Estimates, from a fitted model

Columns: ML-estimated formation enthalpy [eV per atom]; ML-estimated atomic volume Ω [Å³]
Fe2PHO5: -1.9, 10.75
vanadium digermanide: -0.17, 14.89
K$_2$Ni$_3$As$_6$WO$_{22}$: -1.6, 14.11
Mg$_8$Sn$_5$Sr$_2$: -0.41, 27.1
KBaRhF6: -2.9, 15.92
Cd$_4$WN$_4$: -0.04, 14.84
Sc$_5$In$_3$: -0.53, 23.4
CuIr: 0.07, 13.05
AlTeO4: -2.1, 11.18
GeO$_4$: -0.8, 14.81
Fe$_2$N$_{0.8554}$O$_{0.0546}$: -0.12, 9.94
AlBrO: -2.5, 18.42
Na5TmGeAs4: -0.65, 24.3
Al2BrF9: -2.7, 13.02
thallium tribromide: -0.58, 33.8
P63/mmc PtAu: 0.02, 15.85
Mn$_2$GeS$_4$F$_2$: -1.3, 19.07
iron monoantimonide: -0.08, 17.70
Ti$_2$Be: -0.10, 14.35
OSiMo: -1.3, 12.40
Pnma Co(BiTe2)2: -0.18, 29.6
Zr$_2$N: -1.4, 16.03
Bi7Ta3: -0.03, 26.3
IrCd$_3$: -0.04, 18.92
LaO$_2$: -3.3, 14.99
Na$_2$Ti$_3$Nb$_6$CrO$_{25}$: -2.8, 12.67
Nb$_{0.5}$Ta$_{0.5}$C$_{0.964}$: -0.75, 10.99
CuBiTe$_2$: -0.20, 28.4
SrPb$_2$: -0.47, 33.1
KTl: -0.21, 35.9
Tl$_2$TeBr$_2$Cl$_2$: -0.78, 32.2
Sm$_3$CrSiS$_7$Br$_2$: -1.7, 23.0